Surrogate-model predictions for materials that may not exist (not simulated directly):

We ran ML-r2SCAN+rVV10 on C$_{14}$H$_8$Br$_2$N$_2$O$_2$ (space group P2$_1$/c) and found that its energy separation ΔE to the next valence band is 0.00 eV.
We ran ML-DFT-r2SCAN on YSnSbO (space group P4/nmm) and found that its elastic stiffness C13 is 32 GPa.
We ran ML-r2SCAN+U on the (11$\bar{1}$) surface of Sr$_4$WO$_6$ (space group C2/c) (from the bulk band edges) and found that its EA is 0.8 eV.
We ran ML-r2SCAN with HSE06 band edges on the PtZn/β-Ga$_2$O$_3$(100) contact (remark: this method failed a lab check) and found that its p-type barrier height is 3.7 eV.
We ran ML-DFT-r2SCAN on B$_5$C$_3$N (space group P6$_3$mc) and found that its longitudinal piezoelectric g constant maximised over direction is 14 mV m/N.
When Ca$_2$Pu$_3$In$_3$Te$_8$ (space group R$\bar{3}$m) is calculated with ML-DFT-r2SCAN, the modulus of elasticity is 49 GPa.
When a gadolinium atom occupying a sodium lattice site in NaErO$_2$ (space group P2) (at the chemical potential limit most favorable to the defect) is calculated with ML-r2SCAN with HSE06 band edges (remark: further charges may be stable), the formation energy at the VBM for charge state +1 is -2.3 eV.
We ran ML-DFT-r2SCAN on ScTiSb (space group I4/mmm) and found that its R at the reflectance dip is 37 %.
When Ba3LuSb3 (space group Cmce, No. 64) is calculated with ML-r2SCAN with spin–orbit coupling, the magnitude of the conduction-band spin splitting is 0 meV.
When P-4m2 InGaP2(100) [zincblende (110)] on R-3m LiCoO2(10-14) is calculated with ML-r2SCAN+rVV10, the shortest distance across the interface is 2.0 Å.
We ran ML-DFT-r2SCAN on MoCoIr$_2$ (space group Ama2) and found that its optical absorption per unit volume of a small spherical particle in water between 700 and 1350 nm is 2.5 μm²/μm³.
We ran ML-DFT-r2SCAN on Sr$_5$Cu$_2$In (space group I4/mcm) and found that its interband contribution to ε$_2$ at 0.75 eV is 42.
We ran ML-DFT-r2SCAN on La$_2$ScNi$_7$Pb$_{24}$ (space group Pm$\bar{3}$m) and found that its cohesive energy is 3.4 eV per atom.
We ran ML-DFT-r2SCAN on Rb3Ba2Cl2F5 (space group I4/mmm) and found that its hole effective mass in the ab plane is 4 mₑ.
We ran ML-DFT-r2SCAN on Co$_2$AgP (space group Cmcm) and found that its Debye velocity is 3.0 km s⁻¹.
We ran ML-r2SCAN shifted to the HSE06 gap on LiHg2AlS4 (space group I-42m) and found that its birefringence value (Δn) at λ = 589 nm is 0.06.